Predictions of a model fitted to DFT for materials that may not exist (not simulated directly):

According to ML-r²SCAN with HSE06 band edges, S-site P in Mg2SeS (P3m1, No. 156) (growth conditions giving the lowest defect formation energy) (remark: further charges may be stable) has a formation energy (EF = Eg/2) of 1.15 eV.
According to an ML model of the study of a defect (r²SCAN, against HSE06's band edges), Al on Ge's site in MgGeAs2 (I-42d) (remark: further charges may be stable) has a ΔHf of the defect at EF = E_VBM + Eg/2 in its most favorable growth limit of 0.21 eV.
At the ML-r²SCAN with HSE06 band edges level, a Ba self-interstitial in BaBi2O6 (barium bismuth oxide) (P-31m, No. 162) (growth conditions giving the lowest defect formation energy) (remark: further charges may be stable) shows a formation energy (EF = Eg/2) of 0.69 eV.
According to ML-r²SCAN with HSE06 band edges, a vacancy on the Ca sublattice in Ca2PdO4 (calcium palladium oxide) (C2/c, No. 15) (growth conditions giving the lowest defect formation energy) (remark: further charges may be stable) has a formation energy (EF = Eg/2) of 2.17 eV.
According to ML-r²SCAN with HSE06 band edges, a Sc self-interstitial in ScS2 (scandium sulfide) (P2_1/c, No. 14) (growth conditions giving the lowest defect formation energy) (remark: further charges may be stable) has a formation energy (EF = Eg/2) of 3.43 eV.
At the ML-r²SCAN+rVV10 with HSE06 band edges level, an Ag self-interstitial in K2AgSb2As (Cmcm, No. 63) (growth conditions giving the lowest defect formation energy) (remark: further charges may be stable) shows a formation energy (EF = Eg/2) of 0.83 eV.
At the ML model of the study of a defect (r²SCAN, against HSE06's band edges, with one trapped carrier's self-interaction removed) level, interstitial H in ZrSiO4 (I4_1/a, No. 88) (remark: further charges may be stable) shows a ΔHf of the defect at EF = E_VBM + Eg/2 in its most favorable growth limit of 1.35 eV.
At the ML-r²SCAN with HSE06 band edges level, Ta on Ga's site in GaTaO4 (C2/m) (in the growth that favours it most) (remark: further charges may be stable) shows a formation energy (EF = Eg/2) of -1.52 eV.
According to an ML model of the study of a defect (r²SCAN, against HSE06's band edges), Al-site Pt in AlS (aluminum sulfide) (Pnnm, No. 58) (remark: further charges may be stable) has a ΔHf of the defect at EF = E_VBM + Eg/2 in its most favorable growth limit of 2.82 eV.
At the ML-r²SCAN with HSE06 band edges level, a vacancy on the P sublattice in Ag3Sn2Ga3P6 (silver tin gallium phosphide) (I-43m, No. 217) (growth conditions giving the lowest defect formation energy) (remark: further charges may be stable) shows a formation energy (EF = Eg/2) of 1.56 eV.
At the ML-r²SCAN with HSE06 band edges level, Li-site Eu in LiTaO3 (lithium tantalum oxide) (R3c, No. 161) (growth conditions giving the lowest defect formation energy) (remark: further charges may be stable) shows a formation energy (EF = Eg/2) of -0.87 eV.
At the ML model of the study of a defect (r²SCAN, against HSE06's band edges) level, Cu-site Zn in Cu2In2TeS3 (C2, No. 5) (remark: further charges may be stable) shows a ΔHf of the defect at EF = E_VBM + Eg/2 in its most favorable growth limit of 0.18 eV.
According to ML-r²SCAN with HSE06 band edges, Cd-site Ag in CdZn4Se5 (cadmium zinc selenide) (R3m, No. 160) (growth conditions giving the lowest defect formation energy) (remark: further charges may be stable) has a formation energy (EF = Eg/2) of 0.15 eV.
According to ML-r²SCAN with HSE06 band edges, S-site F in sinnerite (Cu6As4S9) (growth conditions giving the lowest defect formation energy) (remark: further charges may be stable) has a formation energy (EF = Eg/2) of 1.09 eV.
According to ML-r²SCAN with HSE06 band edges, interstitial Pd in Ba3B2S6 (C2/c, No. 15) (growth conditions giving the lowest defect formation energy) (remark: further charges may be stable) has a formation energy (EF = Eg/2) of 1.33 eV.
At the ML-r²SCAN with HSE06 band edges level, F vacancy in NaNS2O4F2 (P21/c) (in the growth that favours it most) (remark: further charges may be stable) shows a formation energy (EF = Eg/2) of 1.27 eV.
According to an ML model of the study of a defect (r²SCAN, against HSE06's band edges, with one trapped carrier's self-interaction removed), antisite Cs on the Rb sublattice in Cs2RbLaF6 (cesium rubidium lanthanum fluoride) (P2_1/c, No. 14) (remark: further charges may be stable) has a ΔHf of the defect at EF = E_VBM + Eg/2 in its most favorable growth limit of -0.08 eV.
At the ML-r²SCAN with HSE06 band edges level, interstitial S in Al2O3 (Pna21) (in the growth that favours it most) (remark: further charges may be stable) shows a formation energy (EF = Eg/2) of 6.57 eV.
According to an ML model of the study of a defect (r²SCAN+rVV10, against HSE06's band edges), interstitial N in SrCaMgP2 (Cmc21) (remark: further charges may be stable) has a ΔHf of the defect at EF = E_VBM + Eg/2 in its most favorable growth limit of 1.96 eV.
At the ML-r²SCAN with HSE06 band edges level, Dy-site Y in Dy2OS2 (P2_1/c, No. 14) (growth conditions giving the lowest defect formation energy) (remark: further charges may be stable) shows a formation energy (EF = Eg/2) of 0.05 eV.
At the ML model of the study of a defect (r²SCAN, against HSE06's band edges) level, interstitial Cl in BaSn3O4 (P-62c) (remark: further charges may be stable) shows a ΔHf of the defect at EF = E_VBM + Eg/2 in its most favorable growth limit of 2.66 eV.
According to ML-r²SCAN with HSE06 band edges, Mg on Zn's site in CdZnTe2 (Pmc21) (in the growth that favours it most) (remark: further charges may be stable) has a formation energy (EF = Eg/2) of 0.01 eV.
At the ML-r²SCAN with HSE06 band edges level, Ca-site Sm in CaMgGe (calcium magnesium germanide) (Pnma, No. 62) (growth conditions giving the lowest defect formation energy) (remark: further charges may be stable) shows a formation energy (EF = Eg/2) of 0.32 eV.
At the ML-r²SCAN with HSE06 band edges level, P on Ga's site in Ga2AsP (I-42d) (in the growth that favours it most) (remark: further charges may be stable) shows a formation energy (EF = Eg/2) of 2.22 eV.